According to ML-r2SCAN shifted to the HSE06 gap, LiTiOF3 (P2_1) has a refractive index for 589 nm light polarised parallel to the c-axis of 1.8.
According to ML-r2SCAN shifted to the HSE06 gap, Mg4Al2As4RuO19 (P2_1/c) has a refractive index for 589 nm light polarised parallel to the c-axis of 1.9.